Estimates for ideal, clean interfaces

formula & functional & remark & W$_{sep}$ [J m-2] \\
\hline
tetragonal Co$_2$B(101)/antifluorite Na$_2$O(110) interface & ML-r2SCAN+rVV10 & this method failed a lab check: work of separation & 1.6 \\
P63/mmc Pt2B(0001) on Fddd TiGe2(010) & ML-r2SCAN+rVV10 & - & 3.3 \\